Machine-learning estimates, not calculations

Formula  Case  Theory  Result
hexagonal lanthanum oxide  (Re_La–C_O) defect complex  ML-estimated hybrid DFT (HSE06)  binding energy E_b (> 0 is attractive) for C_O[6+] + Re_La[2+] -> (C_O-Re_La)[8+] -0.63 eV
wurtzite gallium nitride  (Cᵢ–Ca_Ga) defect complex  ML-predicted hybrid DFT (HSE06)  binding energy E_b (> 0 is attractive) for Ca_Ga[-] + Cᵢ[+] -> (Ca_Ga-Cᵢ)[0] 1.02 eV